Surrogate-model predictions

According to ML-r²SCAN+rVV10, the K2Se (110)/B6O (01-12) interface has an interface separation energy of 0.98 J/m².

According to ML-r²SCAN+rVV10, the CuMnAs (001)/Pd7Se2 (10-1) interface has an interface separation energy of 3.15 J/m².

According to ML-r²SCAN+rVV10, the VB2 (10-12)/ZnCr2O4 (100) interface (remark: this method failed a lab check: work of separation) has an interface separation energy of 3.69 J/m².

At the ML-r²SCAN+rVV10 level, the SrBi2O4 (100)/As2Se3 (010) interface shows an interface separation energy of 0.27 J/m².

According to ML-r²SCAN+rVV10, the LaN (100)/ThCl4 (001) interface has an interface separation energy of 0.79 J/m².

According to ML-r²SCAN+rVV10, the Fe3Si (111)/PtAl (111) interface has an interface separation energy of 4.94 J/m².

At the ML-r²SCAN+rVV10 level, the RuO2 (110)/BiOCl (001) interface (remark: this method failed a lab check: work of separation) shows an interface separation energy of 0.41 J/m².

At the ML-r²SCAN+rVV10 level, I4/mmm VNi3(001) on I4/mmm Na4OI2(001) (remark: this method failed a lab check: work of separation) shows an interface separation energy of 0.62 J/m².

According to ML-r²SCAN+rVV10, the ZnIn2Se4 (100)/KTaO3 (110) interface has an interface separation energy of 0.32 J/m².

According to ML-r²SCAN+rVV10, Im-3m Li(100) on Pnma PtSi(100) has an interface separation energy of 2.52 J/m².

According to ML-r²SCAN+rVV10, the TaAs (001)/ferroelectric orthorhombic HfO2 (100) interface (remark: this method failed a lab check: work of separation) has an interface separation energy of 1.2 J/m².

According to ML-r²SCAN+rVV10, the MgB2 (0001)/Ba3SnO (100) interface has an interface separation energy of 2.35 J/m².

According to ML-r²SCAN+rVV10, the Pt6Si5 (001)/AlN (0001)B interface (remark: this method failed a lab check: work of separation) has an interface separation energy of 2.53 J/m².

According to ML-r²SCAN+rVV10, the TiAl (110)/ScGe2 (010) interface has an interface separation energy of 3.78 J/m².

At the ML-r²SCAN+rVV10 level, the ScPt3 (110)/IrO2 (100) interface shows an interface separation energy of 3.18 J/m².

According to ML-r²SCAN+rVV10, the ThTe (110)/AgAlTe2 (110) interface (remark: this method failed a lab check: work of separation) has an interface separation energy of 0.91 J/m².